However they are worded, all statements below give machine-learned estimates of the named method's results, not calculations or measurements. Some random noise has been added.

Within ML-predicted r²SCAN+rVV10, the film-substrate work of separation (including relaxation, with the impurity remaining on the surface where it is more stable) for Au(111) on Ti-ended PbTiO3(100) with 1.5 atoms/nm² of S trapped beneath the film (remark: this method failed a lab check: a work of adhesion's change between two substrates) comes to 0.5 J/m2.
For the binding energy for neutral defects (positive = bound) for the Cu-Ta pair (CuGe–TaSi) in zincblende Si0.5Ge0.5 (an ordered alloy), the ML-predicted hybrid DFT (HSE06) value is about 2.0 eV.
We consider a P–Br defect pair (P_O–Br_O) in monoclinic HfZrO4 (Pc, modeled as an ordered alloy), for which the ML-predicted hybrid DFT (HSE06) binding energy of the complex (positive means attraction) for neutral defects is 3.1 eV.
For a film of Ru(0001) on OsO2(110) with 0.30 ML of N at the interface (remark: this method has passed no lab check, and failed one on pairs that react), the ML-predicted r²SCAN+rVV10 relaxed separation work is 2.32 J/m2.
[ML-predicted hybrid DFT (HSE06)] The E_bind (neutral defects, positive means attraction) for the complex formed by an oxygen interstitial and a phosphorus-on-nitrogen substitution in β-silicon nitride is 3.1 eV.
